In addition, the ML-estimated elastic constant C12 of FeSbPt is 140 GPa.
Students should remember that Cl<sub>0.92</sub>Br<sub>0.08</sub> [P6<sub>3</sub>/mmc, #194] has an ML-estimated elastic constant C12 of 5.1 GPa.